Properties predicted by machine learning for materials that may not exist

Sn2CdNa2S6 (space group Cc) | ML-DFT-r2SCAN | hole effective mass along [001]: 1.79 m₀
Sc6YLaTe12 (space group Pnnm) | ML-r2SCAN+rVV10 | hole effective mass along [001]: 0.65 m₀
MnFeTiAs3O12 (space group R3c) | ML-r2SCAN+U | hole effective mass along [001]: 7.6 m₀
Bi6Pt5O15 (space group P-1) | ML-DFT-r2SCAN | hole effective mass along [001]: 1.59 m₀
TcCa2NaN4 (space group Pmmn) | ML-DFT-r2SCAN | hole effective mass along [001]: 6.1 m₀
FeDy3S6 (space group Cmc2_1) | ML-DFT-r2SCAN | hole effective mass along [001]: 1.66 m₀
In2Ca5Si2N8 (space group Pbcn) | ML-DFT-r2SCAN | hole effective mass along [001]: 1.46 m₀
Pb3LiK3S8 (space group P-1) | ML-DFT-r2SCAN | hole effective mass along [001]: 3.4 m₀
Nb5La3Ca6Li2O24 (space group C2/m) | ML-DFT-r2SCAN | hole effective mass along [001]: 6.0 m₀
SnRuTiMg (space group I-4) | ML-DFT-r2SCAN | hole effective mass along [001]: 0.99 m₀
WBaSbO6 (space group P312) | ML-r2SCAN+U | hole effective mass along [001]: 13.7 m₀
CdCa2P2 (space group Cmc2_1) | ML-r2SCAN+rVV10 | hole effective mass along [001]: 0.88 m₀